| Formula | Theory | Remark | n-type Schottky barrier height [eV] |
|---|---|---|---|
| PdTe2/1L-Bi2Te3 | ML-r²SCAN+rVV10 with HSE06 band edges | this method failed a lab check | -0.37 |
| Ni(111)/1L-Bi2Te3 | ML-r²SCAN+rVV10 with HSE06 band edges | this method failed a lab check | -0.73 |
| Rh(110)/1L-GaS | ML-r²SCAN+rVV10 with HSE06 band edges | this method failed a lab check | 0.97 |
| ZrC(100)/1L-ZrNCl | ML-r²SCAN+rVV10 with HSE06 band edges | this method failed a lab check | 0.05 |
| monolayer SnSe2 on Zn(0001) | ML-r²SCAN+rVV10 with HSE06 band edges | this method failed a lab check | 0.05 |
| monolayer α-In2Se3 (tetrahedral In down) on Rh(110) | ML-r²SCAN+rVV10 with HSE06 band edges | this method failed a lab check | 0.28 |
| Sb(01-12)/1L-GeSe | ML-r²SCAN+rVV10 with HSE06 band edges | this method failed a lab check | 1.02 |
| CoSi2(110)/1L-MoSe2 | ML-r²SCAN+rVV10 with HSE06 band edges | this method failed a lab check | 0.68 |